C2/m CuAl(10-1) on P42/mnm TiO2(110) by ML-r2SCAN+rVV10 with HSE06 band edges (remark: this method failed a lab check) → electron barrier 0.42 eV
amorphous Mo40Nb39Al21 oxide by ML-r2SCAN+rVV10 (remark: a learned potential made the glass) → density 4.16 g/cm³
TaC(100) [Fm3̄m]/K₂S₃(110) [Cmc2₁] stack by ML-r2SCAN+rVV10 (remark: this method failed a lab check) → work of separation 0.60 J/m²
Bi₂TeS₂ in bilayer form by ML-r2SCAN+rVV10 (remark: this method failed a lab check) → work of separation 0.278 J/m²
MgBr₂(0001) [P3̄m1]/SrZnO₂(100) [Pnma] heterojunction, coincidence cell 2 by ML-r2SCAN+rVV10 with HSE06 band edges → valence offset (film less substrate) -3.42 eV
Ba2Mn2STe2F2 (space group I4/mmm), Ba migration by the vacancy mechanism, charge: 2, path: the easiest by ML-HSE06 on a learned potential's paths → migration barrier 1.58 eV
Lu₃Mn₂Co₂Ge₂ (space group #10) by ML-r2SCAN meta-GGA → resistivity at 300 K 96 μΩ cm
GdRh₂Cu (space group #51), (001)-oriented surface by ML-RPBE → adsorption energy of H by RPBE -0.49 eV
SrGa₄(101) [I4/mmm] contact to BN(0001) [P6₃/mmc] by ML-r2SCAN+rVV10 with HSE06 band edges (remark: this method failed a lab check) → electron barrier 1.53 eV
PbCl4·3H2O (space group P21/c) by ML-HSE06 hybrid DFT → predicted band gap 4.02 eV
interface between Os and InGaAs₂(001) by ML-r2SCAN meta-GGA → interface energy 1.84 J/m²
CoSi₂(110)/1L-ZrS₂ contact by ML-r2SCAN+rVV10 → unrelaxed work of separation 0.78 J/m²
YVSb₃ (space group #57), (100)-oriented surface by ML-RPBE → adsorption energy of S by RPBE -1.57 eV
Ca₂LaNbO₆ (space group #7), Mg dopant on a La site (Mg_{La}) by ML-DD-RSH-CAM (remark: further charges may be stable) → transition level above valence band (0/-1) 2.04 eV
amorphous (SiO₂)₀.₄₈₆(Al₂O₃)₀.₂₂₉(B₂O₃)₀.₁₆(ZrO₂)₀.₁₂₅ by ML-r2SCAN+rVV10 (remark: a learned potential made the glass) → density 2.66 g/cm³
amorphous Se65Ti35 oxide by ML-r2SCAN+rVV10 (remark: a learned potential made the glass) → Young's modulus 51.3 GPa
Y₉Mg₅ZnPd₂Pt₄ (space group #8) by ML-r2SCAN meta-GGA → shear modulus 25.5 GPa
CsMo₃Te₃ (space group #176), (213̄1)-oriented surface by ML-r2SCAN+rVV10 → work function 3.40 eV
Cs₂PtS₂ (space group #71) by ML-r2SCAN+rVV10 → formation energy -1.12 eV per atom
interface between RhSb and AlN(0001) by ML-r2SCAN with HSE06 band edges (remark: this method failed a lab check) → electron barrier 2.20 eV
CaZr₀.₅Hf₀.₅O₃–LaScO₃ heterointerface on SrTiO₃(001) by an ML model of a dielectric-dependent hybrid+SOC (remark: this method failed a lab check) → electron barrier from the first layer into the second 0.33 eV
Cd3SeTe2 (space group Cc), at 300 K by ML-r2SCAN meta-GGA → isotopically pure lattice thermal conductivity 3.5 W/(m K)
Sn (space group #227), dilute Si impurity by ML-r2SCAN meta-GGA → heat of solution from its element 0.75 eV
AgCrZrS4 (space group Imma), (110) surface by an ML model of the study of adsorption in HSE06 (starting from r2SCAN's structures) → adsorption energy of O by HSE06 1.11 eV